Surrogate-model predictions

* alpha-Al2O3 (space group R-3c), F on O's site next to Mo on Al's site: ML-hybrid DFT (HSE06) (remark: shallow levels aren't counted) ε(1-/2-) − Ev 6.97 eV
* wurtzite GaN (space group P63mc), As on Ga's site next to a vacancy of Ga: ML-predicted hybrid DFT (HSE06) (remark: shallow levels aren't counted) ε(2+/1+) − Ev 0.42 eV
* indium monophosphide, nearest-neighbor C_{P}–F_{P} pair: ML-predicted hybrid DFT (HSE06) (remark: shallow levels aren't counted) ε(1+/0) − Ev 1.21 eV
* 4H-carborundum, nearest-neighbor As_{Si}–Mg_{Si} pair: surrogate hybrid DFT (HSE06) (remark: shallow levels aren't counted) ε(0/1-) − Ev 0.8 eV